Approximate values: calculated results with some random noise added.

At the approximate DFT-r2SCAN level, the barrier to long-range migration in three dimensions for Sb<sub>i</sub> migration in zinc-blende AlAs (q = -1) (remark: In r2SCAN a form with the displaced host atom further from the guest, or the host further rearranged, lies up to 0.6 eV below the lowest compact form) is about 1.09 eV.
The table lists the approximate DFT-r2SCAN migration barrier within the (0 0 1) plane for Zr<sub>i</sub> migration in wurtzite ZnO (q = +4) (remark: In r2SCAN another form that isn't compact lies up to 0.4 eV below the one that the barrier counts from) as 1.1 eV.
The approximate DFT-r2SCAN data give the barrier to long-range migration in three dimensions for migration of the Sn<sub>Ga</sub>–V<sub>Ga</sub> pair in zinc-blende GaSb (q = -2) as about 2.2 eV.
The entry for Br<sub>i</sub> migration in monoclinic HfO<sub>2</sub> (q = -1) (remark: The r2SCAN search in 240 sites also met a path whose top is at only about 1.2 eV) records the approximate DFT-r2SCAN migration barrier within the (1 0 0) plane as about 1.5 eV.
Next is Ru<sub>i</sub> migration in zircon-type HfSiO<sub>4</sub> (q = +1, unpaired electrons: 1) (remark: If the spin changes on the way, to 3 unpaired electrons, the barrier in r2SCAN could be as low as 1.05 eV; If the spin changes on the way, to 3 unpaired electrons, the barrier in HSE06 could be as low as 1.08 eV), where approximate DFT-r2SCAN puts the barrier to migration in the [0 0 1] direction at about 1.5 eV.
With the approximate DFT-HSE06 functional, the barrier to migration in the [0 1 0] direction for Al<sub>i</sub> migration in orthorhombic YF<sub>3</sub> (q = +1) works out to about 0.38 eV.
With exchange and correlation described by approximate DFT-HSE06, the barrier to long-range migration in three dimensions for Cr migration by the interstitial mechanism in SiC (F-43m, 3C, charge +1, unpaired electrons: 5) is 2.84 eV.
Note on He<sub>i</sub> migration in ordered ferroelectric Hf<sub>0.5</sub>Zr<sub>0.5</sub>O<sub>2</sub> (q = 0): migration barrier within the (0 1 0) plane with approximate DFT-r2SCAN is 1.29 eV.
[approximate DFT-r2SCAN] The barrier to long-range migration in three dimensions for migration of the Zn<sub>Ti</sub>–V<sub>Ti</sub> pair in rock-salt TiN is 3.75 eV.
Q: What is the approximate DFT-HSE06 migration barrier within the (0 0 1) plane for interstitial vanadium diffusion in hexagonal La<sub>2</sub>O<sub>3</sub> (q = +2, unpaired electrons: 3) (remark: The lowest form's or the saddle's largest moves, in the smaller cell and then in HSE06, add up to over 0.8 Å, so HSE06's value is less sure)? A: about 1.62 eV.
Note that the approximate DFT-r2SCAN barrier to long-range migration in three dimensions for Cu<sub>i</sub> migration in rhombohedral LaAlO<sub>3</sub> (q = +1) is 1.0 eV.
[approximate DFT-r2SCAN] The barrier to long-range migration in three dimensions for Cu<sub>i</sub> migration in diamond-cubic Si (q = 0, unpaired electrons: 1) (remark: At the lowest form or the saddle a carrier is only weakly bound, and spreads over much of the supercell) is about 0.38 eV.
The approximate DFT-HSE06 result for the barrier to migration in the [0 0 1] direction of Co<sub>i</sub> migration in α-quartz GeO<sub>2</sub> (q = +2, unpaired electrons: 3) is about 0.05 eV.
Applied to Cr<sub>i</sub> migration in rock-salt MgO (q = +1, unpaired electrons: 5), approximate DFT-HSE06 gives the barrier to long-range migration in three dimensions as about 0.8 eV.
The approximate DFT-HSE06 value of the barrier to long-range migration in three dimensions for migration of the As<sub>Si</sub>–V<sub>Si</sub> pair in 3C-SiC (q = 0, unpaired electrons: 1) is 5.03 eV.
Evaluating the barrier to long-range migration in three dimensions for migration of the C<sub>Ge</sub>–V<sub>Ge</sub> pair in diamond-cubic Ge (q = -2) with approximate DFT-HSE06 gives about 2.70 eV.
The short answer is that the approximate DFT-HSE06 barrier to migration in the [0 0 1] direction for Br<sub>i</sub> migration in β-Si<sub>3</sub>N<sub>4</sub> (q = -1) is 0.21 eV.
